Values estimated by a neural network for possibly hypothetical materials (not first-principles results)

monoclinic K3PaNp2N6 (space group C2/m, #12); ML-DFT (r2SCAN); conduction-band effective mass 5.4 mₑ
rhombohedral CsAlSbH (space group R3m, #160); ML-r2SCAN+rVV10; conduction-band effective mass 0.31 mₑ
triclinic LiTaWN4 (space group P-1, #2); ML-DFT (r2SCAN); conduction-band effective mass 0.94 mₑ
triclinic C12H12CaF2N6 (space group P-1, #2); ML-r2SCAN+rVV10; conduction-band effective mass 6.9 mₑ
BaSe (space group Pm-3m); ML-r2SCAN+rVV10; conduction-band effective mass 0.44 mₑ
monoclinic yttrium niobate (space group P2/c, #13); ML-DFT (r2SCAN); conduction-band effective mass 2.16 mₑ
trigonal NaLi2PrSb2 (space group P-3m1, #164); ML-DFT (r2SCAN); conduction-band effective mass 0.40 mₑ
cubic Cs2RbAlF6 (space group Fm-3m, #225); ML-DFT (r2SCAN); conduction-band effective mass 0.44 mₑ